These calculated values have been blurred a little, so none is exact

At the approximate HSE06 level, the 1NN complex of F at a site normally held by O with F on the O sublattice in quartz-type GeO2 shows a binding energy (positive if they attract) (F_O(-1) + F_O(+1) → F_O–F_O(0)) of 1.73 eV.

At the approximate HSE06 level, O on the S sublattice adjacent to the F_S substitutional defect in 2H-MoS2 shows a binding energy of the complex formed via F_S(-1) + O_S(0) → F_S–O_S(-1) of 0.94 eV.

According to approximate HSE06, a complex of hafnium at a silicon site and interstitial oxygen in α-quartz SiO2 has a pair binding energy (Hf_Si(0) + O_i(-2) → Hf_Si–O_i(-2)) of 0.92 eV.

According to approximate HSE06, Te at a site normally held by Si next to the Te_Si substitutional defect in Si-I has a binding energy for Te_Si(+1) + Te_Si(+1) → Te_Si–Te_Si(+2) of 0.97 eV.

At the approximate HSE06 level, Ga on the Mg site next to a Mg vacancy in periclase (MgO) shows an energy gain upon Ga_Mg(+1) + v_Mg(-1) → Ga_Mg–v_Mg(0) of 0.67 eV.

At the approximate HSE06 level, a vacant O site beside an O vacancy in monoclinic ZrO2 (space group P21/c) shows a charge-conserving binding energy for v_O(+1) + v_O(+2) → v_O–v_O(+3) of -0.54 eV.

At the approximate HSE06 level, Ti replacing a Si atom beside Be substituting for Si in 4H-SiC shows a charge-neutral pair binding energy of 0.57 eV.

At the approximate HSE06 level, the V_O defect as a nearest neighbour of an empty O lattice site in bixbyite In2O3 shows a neutral-state association energy of 0.04 eV.